Estimates from a network trained on simulations (not first-principles results).

Task: estimate the ML-DFT (r2SCAN) result for Ru in dilute solid solution in zinc (Fm-3m).
Answer: heat of solution from its element -0.11 eV

Task: estimate the ML-DFT (r2SCAN) result for the Hf3Sn–ZrO2 interface (remark: a learned potential made the glass; this method failed a lab check).
Answer: effective work function 3.71 eV

Task: estimate the ML-HSEsol result for TaNb2N5 (Cmc21).
Answer: predicted band gap 1.92 eV

Q: What does ML-r2SCAN+rVV10 with HSE06 band edges give for monolayer SnS2 on TaS2 (remark: this method failed a lab check)?
A: The electron barrier is 1.11 eV.

Q: What does ML-r2SCAN+rVV10 give for Li2SrMn2Te4 (R-3m) (remark: without LO-TO splitting)?
A: The top optical phonon is 326 cm⁻¹.

Q: What does ML-r2SCAN+rVV10 give for Zn3PtO5 (Pmn21)?
A: The hole mass is 2.25 m_e.

Q: What does ML-r2SCAN+rVV10 give for MnPo (F-43m)?
A: The mean lattice thermal conductivity with one isotope of each element at 300 K by the Boltzmann equation in r2SCAN is 4.3 W/(m K).

Task: estimate the ML-r2SCAN+rVV10 result for Tb6Y10Tl3FeSb5 (Fmmm).
Answer: energy of formation -0.74 eV per atom

Q: What does ML-r2SCAN+rVV10 give for SrTiO3(100)/SrHCl(001) (remark: this method failed a lab check)?
A: The work of separation is 0.52 J/m².

Task: estimate the ML-r2SCAN+rVV10 result for melt-quenched amorphous indium-selenium-sulfur (24 at.% In, 35 at.% Se and 41 at.% S) (remark: a learned potential made the glass).
Answer: formation energy -0.29 eV/atom

Q: What does ML-r2SCAN with HSE06 band edges give for the ZrCu5/4H-SiC(000-1) interface (remark: this method failed a lab check)?
A: The electron barrier is 1.72 eV.

Q: What does ML-r2SCAN with HSE06 band edges give for the Pt3Sn/AlGaN2(10-10) interface (remark: this method failed a lab check)?
A: The electron barrier is 2.19 eV.

Task: estimate the ML-r2SCAN+rVV10 result for melt-quenched amorphous Hf23.2Al18.2O28.7N29.9 (remark: a learned potential made the glass).
Answer: formation energy -2.47 eV/atom

Q: What does ML-r2SCAN+rVV10 with HSE06 band edges give for ZnO(11-20) covered by As2Te3(201)?
A: The valence offset (film less substrate) is 1.40 eV.

Q: What does ML-r2SCAN+U give for MgNi2O3 (P-3m1)?
A: The bulk modulus is 196 GPa.

Task: estimate the ML-DFT (r2SCAN) result for Y5Pd2Bi2 (P1).
Answer: shear modulus 26.4 GPa

Task: estimate the ML-r2SCAN+U result for Co2Zr3O8 (R-3m).
Answer: predicted band gap 2.94 eV

Task: estimate the ML-hybrid DFT (HSE06) result for GeSi4Se4S2 (I-4m2).
Answer: predicted band gap 2.14 eV

Q: What does ML-DFT (r2SCAN) give for MgZnSe2 (R-3m)?
A: The energy of formation is -0.98 eV per atom.

Task: estimate the ML-DFT (r2SCAN) result for the Pt3V–HfO2 interface, interfacial oxygen 7 nm⁻² (remark: a learned potential made the glass).
Answer: unrelaxed work of separation 2.93 J/m²

Task: estimate the ML-r2SCAN+rVV10 result for amorphous P7Se72Te21 (remark: a learned potential made the glass).
Answer: Young's modulus 14.3 GPa

Task: estimate the ML-DFT (r2SCAN) result for a (10-1) slab of FrMgRhS2O9 (P2) (from the bulk band edges).
Answer: ionization potential 6.13 eV

Q: What does ML-r2SCAN+rVV10 give for FeAs2(010)/Ga2AsP(001) [zincblende (100)] (remark: this method failed a lab check)?
A: The work of separation is 1.08 J/m².

Q: What does ML-hybrid DFT (HSE06) give for bismuth indate (Pnma)?
A: The predicted band gap is 3.78 eV.